Values estimated by a neural network for possibly hypothetical materials.

amorphous 69GeO2·31TiO2 by ML-r2SCAN (remark: a learned potential made the glass) → E_form -2.38 eV atom⁻¹
EuZn2 [#74] by ML-r2SCAN → formation energy -0.35 eV atom⁻¹